These notes report only estimates from a machine-learned model of what the named methods would give, not calculations or measurements. Some random noise has been added.

For reference, the surrogate DFT (r2SCAN) interfacial segregation energy (energy at the preferred interface site, taking the semiconductor interior as zero) for the S interstitial at the boundary between Si (001) and a film of TaIr3 (relaxed from COD 1538001) (remark: an idealized interface) is -1.2 eV.
According to surrogate DFT (r2SCAN), the segregation energy (dopant energy at the best interface site minus that inside the semiconductor) for the Pb/Si (111) interface with an extra Nb atom between lattice sites (remark: an idealized interface) equals -1.09 eV.
According to surrogate DFT (r2SCAN), the bulk-to-interface transfer energy (dopant energy at the best interface site minus that in the semiconductor) for the Ni interstitial at the interface of Si (001) with an overlayer of PdGe (remark: an idealized interface) equals -1.5 eV.
With exchange and correlation described by surrogate DFT (r2SCAN), the interfacial segregation energy (energy at the preferred interface site, taking the semiconductor interior as zero) for Mn at an interstitial site at the junction of ZrGe2 (C49) and Ge (001) (remark: an idealized interface) is -3.4 eV.
The interface segregation energy (lowest-energy interface site minus semiconductor bulk site) for the Ru interstitial sitting between the Gd3Si5 film and the SiGe (001) surface (remark: an idealized interface), according to surrogate DFT (r2SCAN), is about -2.21 eV.
Surrogate DFT (r2SCAN) segregation energy (best interface site versus semiconductor bulk, negative values favour pile-up) for an interface between HfNi2Si2 and Si (111) containing one S atom in place of a host Si atom (remark: an idealized interface): -2.78 eV.
For the segregation energy per atom (most stable interface position minus a position inside the semiconductor) of C substituting for Si where Zr2Ag (relaxed from COD 1509570) meets Si (001) (remark: an idealized interface), surrogate DFT (r2SCAN) yields -0.9 eV.
